Machine-learning estimates, not calculations

Compound & Functional & Remark & Result \\
\hline
cubic VN (100)/cubic BAs (100) stack & estimated r²SCAN+rVV10 & this method failed a lab check: work of separation & ideal work of separation (W$_{sep}$) 2.13 J m-2 \\
cubic InP (111)B/rhombohedral Sb$_{2}$Te$_{2}$Se (0001) stack & estimated r²SCAN+rVV10 & - & ideal work of separation (W$_{sep}$) 0.26 J m-2 \\
antifluorite Rh$_{2}$P (100)/trigonal Sm$_{2}$O$_{2}$S (01-11) stack & estimated r²SCAN+rVV10 & this method failed a lab check: work of separation & ideal work of separation (W$_{sep}$) 1.82 J m-2 \\
chalcopyrite AgGaTe$_{2}$ (101)/cubic BP (110) stack & estimated r²SCAN+rVV10 & - & ideal work of separation (W$_{sep}$) 0.68 J m-2 \\
cubic Mo$_{3}$Ga (111)/scheelite-type HfGeO$_{4}$ (112) stack & estimated r²SCAN+rVV10 & this method failed a lab check: work of separation & ideal work of separation (W$_{sep}$) 2.63 J m-2 \\
fluorite-type PrH$_{2}$ (110)/chalcopyrite AgGaTe$_{2}$ (101) stack & estimated r²SCAN+rVV10 & this method failed a lab check: work of separation & ideal work of separation (W$_{sep}$) 1.3 J m-2 \\
hexagonal Co (0001)/monoclinic CuAl (10-1) stack & estimated r²SCAN+rVV10 & - & ideal work of separation (W$_{sep}$) 3.28 J m-2 \\
Fm-3m Al(100) on R32 Ni3Se2(10-11) & estimated r²SCAN+rVV10 & - & ideal work of separation (W$_{sep}$) 1.52 J m-2 \\
cubic TmAu (100)/orthorhombic BaTiO$_{3}$ (100) stack & estimated r²SCAN+rVV10 & this method failed a lab check: work of separation & ideal work of separation (W$_{sep}$) 2.83 J m-2 \\
Ca (111)/ZrC (001) & estimated r²SCAN+rVV10 & this method has passed no lab check, and failed one on pairs that react & separation work 1.69 J m-2 \\
F-43m LiAlSi(110) on Fd-3m Lu2Sn2O7(110) & estimated r²SCAN+rVV10 & - & ideal work of separation (W$_{sep}$) 1.61 J m-2 \\
cubic La$_{2}$O$_{3}$ (110)/antifluorite K$_{2}$Te (110) stack & estimated r²SCAN+rVV10 & - & ideal work of separation (W$_{sep}$) 0.67 J m-2 \\
Pm-3n Mo3Ga(110) on I-42d CuInS2(101) & estimated r²SCAN+rVV10 & this method failed a lab check: work of separation & ideal work of separation (W$_{sep}$) 3 J m-2 \\
Pb (001)/GaN (10−10) & estimated r²SCAN+rVV10 & this method failed its lab check & separation work 0.91 J m-2 \\
La(001) on Mo2N(101) (anti-anatase structure) & estimated r²SCAN+rVV10 & this method has passed no lab check, and failed one on pairs that react & separation work 3.41 J m-2 \\
cubic TiRu (111)/tetragonal Pt$_{3}$Ge (101) stack & estimated r²SCAN+rVV10 & - & ideal work of separation (W$_{sep}$) 4.58 J m-2 \\